Estimated by a model fitted to DFT

polar orthorhombic hafnia [Pca21], H–S complex (H_i–S_O) by estimated HSE06 (remark: shallow levels aren't counted) → (+/3+) CTL above the VBM 1.83 eV
monoclinic ZrO2 [P21/c], S on O's site next to Si on Zr's site by surrogate HSE06 (remark: shallow levels aren't counted) → (6+/8+) CTL above the VBM 0.24 eV
CuAu-I ordered InGaAs2 [P-4m2], vacancy–Na complex (Va_In–Na_Ga), ordered mixed crystal by estimated HSE06 (remark: shallow levels aren't counted) → (-/0) CTL above the VBM 0.23 eV
HZO [Pc], Na–Al complex (Na_i–Al_Zr), ordered mixed crystal by ML-HSE06 (remark: shallow levels aren't counted) → (-/0) CTL above the VBM 5.55 eV
diamond cubic Si [Fd-3m], Ag on Si's site next to interstitial Cl by surrogate HSE06 (remark: shallow levels aren't counted) → (-/0) CTL above the VBM 0.9 eV
zincblende gallium arsenide, Cu–Te complex (Cu_i–Te_As) by estimated HSE06 (remark: shallow levels aren't counted) → (0/2+) CTL above the VBM 0.95 eV
sphalerite (zinc sulphide), Ti–C complex (Ti_Zn–C_S) by ML-HSE06 (remark: shallow levels aren't counted) → (0/+) CTL above the VBM 0.74 eV
zincblende silicon carbide, Ge–Be complex (Ge_C–Be_Si) by ML-predicted HSE06 (remark: shallow levels aren't counted) → (2-/-) CTL above the VBM 2.01 eV
cubic scandia [Ia-3], Be–Ti complex (Be_i–Ti_Sc) by ML-predicted HSE06 (remark: shallow levels aren't counted) → (+/2+) CTL above the VBM 3.82 eV
wurtzite aluminum nitride, N–Be complex (N_i–Be_Al) by ML-estimated HSE06 (remark: shallow levels aren't counted) → (-/0) CTL above the VBM 2.97 eV
β-gallium(III) oxide [C2/m], Ni–I complex (Ni_Ga–I_O) by ML-HSE06 (remark: shallow levels aren't counted) → (2+/4+) CTL above the VBM 0.44 eV
wurtzite gallium nitride [P63mc], La–C complex (La_Ga–C_N) by estimated HSE06 (remark: shallow levels aren't counted) → (-/0) CTL above the VBM 1.55 eV
2H-molybdenum disulphide [P63/mmc], Li–Cl complex (Li_Mo–Cl_S) by ML-estimated HSE06 (remark: shallow levels aren't counted) → (2-/-) CTL above the VBM 0.79 eV
hafnium silicate [I41/amd], Zn–Ge complex (Zn_Si–Ge_Si) by surrogate HSE06 (remark: shallow levels aren't counted) → (2-/-) CTL above the VBM 1.7 eV
C [Fd-3m], Al on C's site next to interstitial N by ML-estimated HSE06 (remark: shallow levels aren't counted) → (-/0) CTL above the VBM 3.18 eV
zincblende cadmium telluride, Cl–C complex (Cl_Te–C_Te) by ML-estimated HSE06 (remark: shallow levels aren't counted) → (-/+) CTL above the VBM 0.29 eV
h-boron nitride, Cu–Li complex (Cu_i–Li_B) by ML-estimated HSE06 (remark: shallow levels aren't counted) → (-/0) CTL above the VBM 2.11 eV
2H-tungsten disulfide [P63/mmc], Mo–Be complex (Mo_W–Be_W) by estimated HSE06 (remark: shallow levels aren't counted) → (3-/2-) CTL above the VBM 1.11 eV
2H-tungsten diselenide [P63/mmc], Mo–F complex (Mo_W–F_Se) by ML-HSE06 (remark: shallow levels aren't counted) → (-/0) CTL above the VBM 1.34 eV
quartz-type germania, Mn–C complex (Mn_Ge–C_O) by ML-HSE06 (remark: shallow levels aren't counted) → (+/2+) CTL above the VBM 2.14 eV
cubic boron arsenide [F-43m], Sr–N complex (Sr_B–N_As) by ML-predicted HSE06 (remark: shallow levels aren't counted) → (-/0) CTL above the VBM 0.88 eV
α-quartz silica, K–Cu complex (K_i–Cu_i) by ML-HSE06 (remark: shallow levels aren't counted) → (2+/3+) CTL above the VBM 0.94 eV
rutile tin dioxide [P42/mnm], Ta–B complex (Ta_Sn–B_Sn) by ML-HSE06 (remark: shallow levels aren't counted) → (+/2+) CTL above the VBM 0.2 eV
diamond-cubic germanium [Fd-3m], C–Te complex (C_i–Te_Ge) by ML-estimated HSE06 (remark: shallow levels aren't counted) → (+/2+) CTL above the VBM 0.2 eV